Estimated by a model fitted to DFT

compound & system & functional & binding energy (positive if they attract) (B_C(-1) + O_i(-2) → B_C–O_i(-3)) [eV] \\
\hline
cubic diamond (C) & B on C's site next to interstitial O & surrogate HSE06 & -1.49 \\